Machine-learning estimates, not calculations

Q: What does ML-estimated r2SCAN+rVV10 give for C2/m Hf2Te(001) on P42/mnm Ti2N(110)?
A: The work of separation W_sep is 2.3 J m-2.